Predictions of a model fitted to DFT for real and hypothetical materials:

ML-r2SCAN run on Rb₂Li₂PbO₄ (space group C2/m, #12) finished: static dielectric constant ε0 = 11.2
ML-r2SCAN run on Al₃ZnInRu₂O₁₀ (space group Cmce, #64) (remark: without LO-TO splitting) finished: highest optical phonon frequency at Γ = 827 cm⁻¹
ML-r2SCAN run on EuMoO₄ (space group C2/m, #12), neutral europium monovacancy, europium-rich environment finished: E_f = 5.53 eV
ML-r²SCAN+rVV10 with HSE06 band edges run on Ga₄Te₄IBr₃ (space group P312, #149), tellurium self-interstitial (remark: further charges may be stable) finished: trap level Et − Ev (+/0) = 0.72 eV
ML-r²SCAN+rVV10 run on amorphous Ge5Ta78Se17 (remark: a learned potential made the glass) finished: Young's modulus E = 129 GPa
ML-r²SCAN with HSE06 band edges run on Na₂MgGeO₄ (space group Pmma, #51), substitutional nitrogen on the oxygen site (remark: further charges may be stable) finished: trap level Et − Ev (0/-) = 2.95 eV
ML-r²SCAN+rVV10 run on K₁₀Se₄S (space group I4/m, #87) finished: hole eff. mass = 10.5 m_0
ML-r2SCAN run on Cs4H7C5Br3N4Cl2 (space group P-1) finished: bulk modulus K = 12.4 GPa